Predictions of a model fitted to DFT for possibly hypothetical materials.

ML-DFT (r2SCAN) run on crystalline HfNb on amorphous ZrO2 with 7 O/nm² between them (remark: a learned potential made the glass; this method failed a lab check) finished: metal gate effective work function = 3.55 eV